# ML estimates (not first-principles results)

| Formula | Space group | Case | Theory | Result |
|---|---|---|---|---|
| ZrTa3Si2(210) slab | Fmm2 | - | an ML model of the study of adsorption in HSE06+D4 (starting from r2SCAN's structures) | hydrogen adsorption energy E_ads at the HSE06-D4 level -1.33 eV |
| Ca4PdGa3(010) slab | Pmm2 | - | ML-RPBE | C adsorption energy (RPBE) 2.71 eV |
| Ti5Ir6Zn(110) slab | Immm | - | an ML model of the study of adsorption in HSE06 (starting from r2SCAN's structures) | hybrid-DFT (HSE06) adsorption energy for *H -0.82 eV |
| Lu4Hf3O12(01-1) slab | P-1 | - | ML-r2SCAN | r²SCAN adsorption energy of O 2.32 eV |
| BePd2 | P6222 | (11-21) surface | ML-RPBE | CO adsorption energy using the revised PBE functional of Hammer, Hansen and Nørskov -1.35 eV |
| LaCoGa(101) slab | Pnma | - | ML-r2SCAN | ΔE_CO* (r2SCAN) -2.40 eV |
| Pr10Al12MoSO36 | P1 | (101) surface | an ML model of the study of adsorption in HSE06 (starting from r2SCAN's structures) | hybrid-DFT (HSE06) adsorption energy for *S -0.72 eV |
| AuSn(10-10) slab | P6_3/mmc | - | an ML model of the study of adsorption in HSE06+D4 (starting from r2SCAN's structures) | fluorine adsorption energy E_ads at the HSE06-D4 level -0.52 eV |
| YPt2(311) slab | Fd-3m | - | ML-BEEF-vdW, on RPBE's structures | adsorption energy ΔE_ads of CO calculated with the BEEF-vdW functional -1.93 eV |
| Ir4RuZn3(001) slab | Pm | - | ML-RPBE | H adsorption energy (RPBE) -0.37 eV |
| Er3Ru2GaSi2(010) slab | Cmcm | - | ML-RPBE | NH2 adsorption energy using the revised PBE functional of Hammer, Hansen and Nørskov -1.06 eV |
| Be3SSe4(102) slab | I-42m | - | ML-r2SCAN | r²SCAN adsorption energy of H 0.45 eV |
| K3VTe4(310) slab | I-42m | - | ML-RPBE | H2O adsorption energy using the revised PBE functional of Hammer, Hansen and Nørskov -0.29 eV |
| ZrTaV4(311) slab | F-43m | - | ML-BEEF-vdW, on RPBE's structures | energy of adsorption Ead of oxygen at the BEEF-vdW level -3.22 eV |
| Mn4Al6Co20Ge18Pd15 | P4/nmm | (101) surface | an ML model of the study of adsorption in HSE06+D4 (starting from r2SCAN's structures) | E_ads of CO (HSE06+D4) -1.87 eV |
| Lu4MoC4(001) slab | I4/m | - | ML-RPBE | OH adsorption energy using the revised PBE functional of Hammer, Hansen and Nørskov -1.61 eV |
| HfTi4V6O16(10-14) slab | R-3m | - | ML-RPBE | H adsorption energy (RPBE) -0.52 eV |
| LuCrO3(121) slab | Pnma | - | an ML model of the study of adsorption in HSE06 (starting from r2SCAN's structures) | hybrid-DFT (HSE06) adsorption energy for *H -0.94 eV |
| Ce2YF(0001) slab | R-3m | - | ML-RPBE | O adsorption energy (RPBE) -2.85 eV |
| SnSiO4(151) slab | Cmmm | - | ML-RPBE | H adsorption energy (RPBE) -0.72 eV |
| HfTiGa8(113) slab | P4/mmm | - | ML-RPBE | H adsorption energy (RPBE) -0.01 eV |
| Nb3Mo(100) slab | Fm-3m | - | an ML model of the study of adsorption in HSE06+D4 (starting from r2SCAN's structures) | E_ads of CO (HSE06+D4) -3.10 eV |
| Co23B6(111) slab | Fm-3m | - | ML-r2SCAN | r²SCAN adsorption energy of S -2.42 eV |
| Y7Si3 | P63mc | (11-20) surface | ML-RPBE | NH2 adsorption energy using the revised PBE functional of Hammer, Hansen and Nørskov -1.79 eV |
| LuMoO4I(001) slab | C2/m | - | an ML model of the study of adsorption in HSE06 (starting from r2SCAN's structures) | hybrid-DFT (HSE06) adsorption energy for *Cl 0.52 eV |
| Ti3Si2 | P4/mbm | (211) surface | an ML model of the study of adsorption in HSE06 (starting from r2SCAN's structures) | hybrid-DFT (HSE06) adsorption energy for *S -3.43 eV |
| La2Co14B(110) slab | P4_2/mnm | - | ML-RPBE | N adsorption energy (RPBE) -1.22 eV |
| ZrBa8Ru8InAl14(100) slab | C2 | - | an ML model of the study of adsorption in HSE06 (starting from r2SCAN's structures) | H2O adsorption energy (HSE06) -0.69 eV |
| CeNi2Sn2(113) slab | P4/nmm | - | an ML model of the study of adsorption in HSE06+D4 (starting from r2SCAN's structures) | E_ads of OH (HSE06+D4) -1.50 eV |
| Sc2AgAu | R3m | (0001) surface | ML-r2SCAN | ΔE_OH* (r2SCAN) -2.40 eV |
| Rb2K2BeP2(11-23) slab | R-3m | - | ML-RPBE | O adsorption energy (RPBE) -0.18 eV |
| Ca2Pd2Au(013) slab | Immm | - | an ML model of the study of adsorption in HSE06+D4 (starting from r2SCAN's structures) | hydrogen adsorption energy E_ads at the HSE06-D4 level -0.49 eV |